Zr₂Al₁₁Fe₅Cu [I4/mmm, #139]
functional: ML-r²SCAN
bulk modulus K: 124 GPa

amorphous As12S39Se49
functional: ML-r²SCAN+D3
remark: a learned potential made the glass
estimated Eg (without band tails): 1.85 eV

PdHg [P2₁3, #198], Hg–Pd exchange defect, charge: 0
functional: ML-r²SCAN
formation energy of a pair of neighbouring anti-site defects: 0.77 eV

Au [Fm-3m], dilute Zr solute
functional: ML-r²SCAN
heat of solution with respect to the pure elemental solute: -1.84 eV